# Output of a DFT surrogate for known or invented materials (not simulated directly)

| Crystal | Functional | Remark | Gate threshold voltage shift [V] |
|---|---|---|---|
| a-SiO<sub>2</sub>/(W,B)O<sub>x</sub>/a-HfO<sub>2</sub> (W:B = 75:25 in the interlayer) | ML-r²SCAN | a learned potential made the glass; this method failed a lab check; the HfO2 is largely crystalline | -0.209 |
| a-SiO<sub>2</sub>/a-HfO<sub>2</sub> interface with PO_x interlayer (P dose 3.6×10¹⁴ cm⁻²) | ML-r²SCAN | a learned potential made the glass; this method failed a lab check; the HfO2 is largely crystalline | -0.478 |
| amorphous SiO2/HfO2 with an oxide layer of 75% Al and 25% Sm | ML-r²SCAN | a learned potential made the glass; this method failed a lab check; the HfO2 is largely crystalline | -0.081 |
| amorphous SiO2/HfO2 with an oxide layer of 75% Pt and 25% Ca | ML-r²SCAN | a learned potential made the glass; this method failed a lab check; the HfO2 is largely crystalline | -0.542 |
| (Cs,La)O<sub>x</sub>-inserted amorphous SiO<sub>2</sub>/HfO<sub>2</sub> at a cation dose of 10.9×10¹⁴ cm⁻² (50% Cs, 50% La) | ML-r²SCAN | a learned potential made the glass; this method failed a lab check; the HfO2 is largely crystalline | -1.346 |
| amorphous SiO2/HfO2 with an oxide layer of 75% Cs and 25% Be | ML-r²SCAN | a learned potential made the glass; this method failed a lab check; the HfO2 is largely crystalline | -1.914 |
| amorphous SiO2/HfO2 with an oxide layer of 50% Lu and 50% Gd | ML-r²SCAN | a learned potential made the glass; this method failed a lab check; the HfO2 is largely crystalline | -0.344 |
| a-SiO<sub>2</sub>/(Sm,Be)O<sub>x</sub>/a-HfO<sub>2</sub> (Sm:Be = 75:25 in the interlayer) | ML-r²SCAN | a learned potential made the glass; this method failed a lab check; the HfO2 is largely crystalline | -0.399 |
| a-SiO<sub>2</sub>/(Ce,Sm)O<sub>x</sub>/a-HfO<sub>2</sub> (Ce:Sm = 75:25 in the interlayer) | ML-r²SCAN | a learned potential made the glass; this method failed a lab check; the HfO2 is largely crystalline | -0.476 |
| amorphous SiO2/HfO2 with an oxide layer of 75% Sc and 25% C | ML-r²SCAN | a learned potential made the glass; this method failed a lab check; the HfO2 is largely crystalline | -0.178 |
| amorphous SiO<sub>2</sub>/HfO<sub>2</sub> interface modified by a layer of cerium oxide | ML-r²SCAN | a learned potential made the glass; this method failed a lab check; the HfO2 is largely crystalline | -0.486 |
| amorphous SiO2/HfO2 with an oxide layer of 50% Lu and 50% Mg | ML-r²SCAN | a learned potential made the glass; this method failed a lab check; the HfO2 is largely crystalline | -0.292 |
| a-SiO<sub>2</sub>/(La,Sm)O<sub>x</sub>/a-HfO<sub>2</sub> (La:Sm = 75:25 in the interlayer) | ML-r²SCAN | a learned potential made the glass; this method failed a lab check; the HfO2 is largely crystalline | -0.613 |
| a-SiO<sub>2</sub>/(Ra,Ta)O<sub>x</sub>/a-HfO<sub>2</sub> (Ra:Ta = 50:50 in the interlayer) | ML-r²SCAN | a learned potential made the glass; this method failed a lab check; the HfO2 is largely crystalline | -0.754 |
| a-SiO<sub>2</sub>/(Ba,Ra)O<sub>x</sub>/a-HfO<sub>2</sub> (Ba:Ra = 75:25 in the interlayer) | ML-r²SCAN | a learned potential made the glass; this method failed a lab check; the HfO2 is largely crystalline | -1.321 |
| a-SiO<sub>2</sub>/(Mg,Sn)O<sub>x</sub>/a-HfO<sub>2</sub> (Mg:Sn = 50:50 in the interlayer) | ML-r²SCAN | a learned potential made the glass; this method failed a lab check; the HfO2 is largely crystalline | -0.164 |
| a-SiO<sub>2</sub>/(Ag,Nd)O<sub>x</sub>/a-HfO<sub>2</sub> (Ag:Nd = 75:25 in the interlayer) | ML-r²SCAN | a learned potential made the glass; this method failed a lab check; the HfO2 is largely crystalline | -0.888 |
| a-SiO<sub>2</sub>/(Na,Rb)O<sub>x</sub>/a-HfO<sub>2</sub> (Na:Rb = 75:25 in the interlayer) | ML-r²SCAN | a learned potential made the glass; this method failed a lab check; the HfO2 is largely crystalline | -1.846 |
| amorphous SiO2/HfO2 with an oxide layer of 50% In and 50% Nb, at 10.9×10¹⁴ cations/cm² | ML-r²SCAN | a learned potential made the glass; this method failed a lab check; the HfO2 is largely crystalline | -0.139 |
| a-SiO<sub>2</sub>/(Ag,Th)O<sub>x</sub>/a-HfO<sub>2</sub> (Ag:Th = 50:50 in the interlayer) | ML-r²SCAN | a learned potential made the glass; this method failed a lab check; the HfO2 is largely crystalline | -0.761 |
| a-SiO<sub>2</sub>/(Ho,Lu)O<sub>x</sub>/a-HfO<sub>2</sub> (Ho:Lu = 50:50 in the interlayer) | ML-r²SCAN | a learned potential made the glass; this method failed a lab check; the HfO2 is largely crystalline | -0.287 |
| amorphous SiO<sub>2</sub>/HfO<sub>2</sub> interface modified by a layer of strontium oxide | ML-r²SCAN | a learned potential made the glass; this method failed a lab check; the HfO2 is largely crystalline | -1.148 |
| a-SiO<sub>2</sub>/(Sm,Na)O<sub>x</sub>/a-HfO<sub>2</sub> (Sm:Na = 75:25 in the interlayer) | ML-r²SCAN | a learned potential made the glass; this method failed a lab check; the HfO2 is largely crystalline | -0.873 |
| a-SiO<sub>2</sub>/(Ti,Zr)O<sub>x</sub>/a-HfO<sub>2</sub> (Ti:Zr = 50:50 in the interlayer) | ML-r²SCAN | a learned potential made the glass; this method failed a lab check; the HfO2 is largely crystalline | -0.059 |